A fitted model's guesses

| Formula | Space group | System | Theory | Remark | Result |
|---|---|---|---|---|---|
| tetragonal GdLu3Se2O4 | I4/mmm | migration of the O vacancy, ion charge: -2, path: the easiest | ML-r2SCAN on a learned potential's paths | - | migration energy barrier 0.92 eV |
| triclinic Cu5O2(PO4)2 (111) | P-1 | - | ML-r2SCAN+U+rVV10 | - | E_surf 0.84 J/m^2 |
| trigonal ordered CaTl2SnSe3.5S0.5 | P3m1 | - | ML-HSE06 | - | electronic contribution to the dielectric constant 8.00 |
| Cu5Au6 | I4/mmm | (110) surface | ML-r²SCAN | - | vacuum work function 4.88 eV |
| orthorhombic GeH2 (100) | Cmcm | - | an ML model of the study of adsorption in HSE06+D4 (starting from r2SCAN+rVV10's structures) | - | O adsorption energy (HSE06+D4) 1.81 eV |
| orthorhombic MgAg14Au | Amm2 | - | ML-r²SCAN | - | modulus of rigidity 29.1 GPa |
| rhombohedral Ba4Ti3O10 | R-3 | neutral Ti vacancy, Ti-rich limit | ML-r²SCAN | - | energy of formation 13.32 eV |
| MgTiVB2N2 | R3m | - | ML-r²SCAN | - | intrinsic resistivity at 300 K 44.1 μΩ cm |
| Fddd Sc2Se3(001) grown on Fd-3m C(110), lattice match 4 | - | - | ML-r2SCAN+rVV10 with HSE06 band edges | - | hole barrier from Sc2Se3 into C 0.73 eV |
| rhombohedral Cd2SO (11-20) | R3m | from the bulk band edges | ML-HSE06 | - | ionization energy 6.41 eV |
| MgMn3PbBr12 | Pnnm | - | ML-r2SCAN+U | - | effective hole mass 3.7 m0 |
| amorphous Ta88S12 oxide | - | - | ML-r2SCAN with HSE06's shift | a learned potential made the glass; this method failed a lab check | predicted Tauc bandgap E_g 4.63 eV |